Rough figures, taken from calculations and perturbed at random

Crystal; Space group; System; Theory; Remark; Transition level above valence band (+1/0) [eV]
HfO2; Pca21; complex of a vacant hafnium site and the oxygen vacancy; approximate HSE06; "the host may rearrange around v_Hf–v_O(+1); the host may rearrange around v_Hf–v_O(0)"; 1.27